Surrogate-model predictions

compound & functional & remark & result \\
\hline
antifluorite Rh$_2$P(111) on an orthorhombic Ag$_3$PS$_4$(010) substrate & surrogate r2SCAN+rVV10 & this method failed a lab check: work of separation & interface separation energy 1.4 J/m^2 \\
bcc Nb(110) on a chalcopyrite-type CuPN$_2$(100) substrate & surrogate r2SCAN+rVV10 & this method failed a lab check: work of separation & interface separation energy 3.6 J/m^2 \\
CuPd(110) deposited on BiOCl(001) & surrogate r2SCAN+rVV10 & this method failed a lab check: a work of adhesion's change between two substrates & work of interfacial separation per unit area 0.6 J/m^2 \\
I4/mmm La2BiO2(101) on Fm-3m LaS(100) & surrogate r2SCAN+rVV10 & - & interface separation energy 1.1 J/m^2 \\
Cu(111) deposited on W$_2$B(101) & surrogate r2SCAN+rVV10 & this method has passed no lab check, and failed one on pairs that react & work of interfacial separation per unit area 3.9 J/m^2 \\
cubic PbSe(100) on a tetragonal Sr$_4$P$_2$O(001) substrate & surrogate r2SCAN+rVV10 & - & interface separation energy 0.8 J/m^2 \\
monoclinic AsS$_2$(100) on an orthorhombic Rb$_2$S$_3$(110) substrate & surrogate r2SCAN+rVV10 & - & interface separation energy 0.4 J/m^2 \\
trigonal SrZn$_2$P$_2$(10$\bar{1}$1) on a cubic CdTe(110) substrate & surrogate r2SCAN+rVV10 & - & interface separation energy 0.3 J/m^2 \\
defect chalcopyrite ZnAl$_2$Se$_4$(001) on an orthorhombic FeP$_2$(101) substrate & surrogate r2SCAN+rVV10 & - & interface separation energy 1.2 J/m^2 \\
Pm-3m HfRu(100) on Fm-3m Pd(111) & surrogate r2SCAN+rVV10 & - & interface separation energy 5.5 J/m^2 \\
orthorhombic Sr$_2$Nb$_2$O$_7$(010) on a cubic CaS(100) substrate & surrogate r2SCAN+rVV10 & - & interface separation energy 0.6 J/m^2 \\
P63/mmc Ru(10-11) on Pnma Ca3SiO(100) & surrogate r2SCAN+rVV10 & this method failed a lab check: work of separation & interface separation energy 2 J/m^2 \\
hexagonal BeO(10$\bar{1}$0) on a rock-salt NiO(100) substrate & surrogate r2SCAN+rVV10 & - & interface separation energy 1 J/m^2 \\
C2/m NiPS3(001) on Fd-3m ZnGa2O4(111) & surrogate r2SCAN+rVV10 & - & interface separation energy 0.8 J/m^2 \\
Pm-3m LiTl(110) on F-43m ScNiSb(110) & surrogate r2SCAN+rVV10 & this method failed a lab check: work of separation & interface separation energy 1.6 J/m^2 \\
tetragonal Hf$_2$Si(211) on a fcc Ag(110) substrate & surrogate r2SCAN+rVV10 & - & interface separation energy 2.5 J/m^2 \\